Formula  Symmetry  Functional  Result
MgSe  F-43m  ML-r2SCAN+rVV10, quasi-harmonic to first order  mean linear thermal expansion coefficient at 300 K from r2SCAN 5 ppm/K
I41/amd TiO2(112)/I-42d CuAlSe2(110) interface  -  ML-r2SCAN+rVV10 with HSE06 band edges  ΔEv (TiO2 relative to CuAlSe2) -2.8 eV